Surrogate-model predictions

Calculations on a film of P6_3mc MgTe(11-20) on R-3m RbNdO2(10-14) with ML-predicted r²SCAN+rVV10 yield a W_sep of 0.71 J/m2.